Estimates for ideal, clean interfaces

Fm-3m GdSb(100) on I41/amd Mo2N(101); ML-predicted r2SCAN+rVV10; ideal work of separation: 3.04 J m⁻²